Read every value below as a machine-learned estimate of what the stated method would give, not as a calculation or measurement. Some random noise has been added.

Result for the Bi-on-Te substitution and one N atom in place of a host Te atom in adjacent positions in the CdTe lattice, ML-predicted HSE06 level, defect binding energy (pair and separate parts all uncharged, positive means bound): 0.88 eV.
The table lists the ML-predicted r2SCAN solute segregation energy (energy with the dopant at its preferred interface site less that with it in the semiconductor) for Mn at an interstitial site at the interface between CaAl2 and Si(001) (remark: an idealized interface) as -1.1 eV.
System: Ag(001) on baddeleyite-type ZrO2(-111) with 1/2 ML of C trapped beneath the film (remark: not checked against measurements); functional: ML-predicted r2SCAN; interfacial work of separation (both surfaces relaxed, impurity retained by the one that binds it more strongly): 0.7 J/m².
Here the segregation energy per atom (most stable interface position minus a position inside the semiconductor) for one Hf atom in an interstitial position at the boundary between Si(001) and a film of YRh2 (remark: an idealized interface) is given by ML-predicted r2SCAN as -2.82 eV.
